Estimates from a network trained on simulations for known or invented materials:

ML-r²SCAN run on TaRu₅Al₄ in P4/mmm, No. 123 finished: 11 component of the elastic stiffness tensor in Voigt notation = 394 GPa
ML-r2SCAN+rVV10 run on Ag2NiVSe4 in P-42m finished: 11 component of the elastic stiffness tensor in Voigt notation = 50 GPa
ML-r²SCAN run on Ge3S2 in R-3m finished: 11 component of the elastic stiffness tensor in Voigt notation = 113 GPa
ML-r²SCAN run on SnNi₂S₄ in P2₁/m, No. 11 finished: 11 component of the elastic stiffness tensor in Voigt notation = 91 GPa
ML-r²SCAN run on WCo₇ in P2₁/c, No. 14 finished: 11 component of the elastic stiffness tensor in Voigt notation = 355 GPa
ML-r2SCAN+U run on Ca₃(TaO₄)₂ in P2₁/c, No. 14 finished: 11 component of the elastic stiffness tensor in Voigt notation = 210 GPa
ML-r²SCAN run on AlNi₁₂Bi₄Sb₂ in Pm, No. 6 finished: 11 component of the elastic stiffness tensor in Voigt notation = 176 GPa
ML-r²SCAN run on NbRh3Hf2 in P4/mmm finished: 11 component of the elastic stiffness tensor in Voigt notation = 294 GPa
ML-r²SCAN run on Sn₃Ni₂Sb₄ in C2/m, No. 12 finished: 11 component of the elastic stiffness tensor in Voigt notation = 107 GPa
ML-r²SCAN run on SrAg2ZnAl in Imm2 finished: 11 component of the elastic stiffness tensor in Voigt notation = 89 GPa
ML-r2SCAN+rVV10 and r2SCAN run on Ag₂Al₂SSe₃ in C2, No. 5 finished: 11 component of the elastic stiffness tensor in Voigt notation = 85 GPa
ML-r²SCAN run on AgNbF₆ in R3̄, No. 148 finished: 11 component of the elastic stiffness tensor in Voigt notation = 15 GPa
ML-r²SCAN run on Y₈Zr₇Co₇N₂₁ in P4₃32, No. 212 finished: 11 component of the elastic stiffness tensor in Voigt notation = 326 GPa
ML-r²SCAN run on Ca5Sn8B12Os5 in Cm finished: 11 component of the elastic stiffness tensor in Voigt notation = 202 GPa
ML-r2SCAN+rVV10 run on Ca₂ScInSe₅ in Cmc2₁, No. 36 finished: 11 component of the elastic stiffness tensor in Voigt notation = 104 GPa
ML-r²SCAN run on Y₃Ni₂Ag₄ in C2/m, No. 12 finished: 11 component of the elastic stiffness tensor in Voigt notation = 108 GPa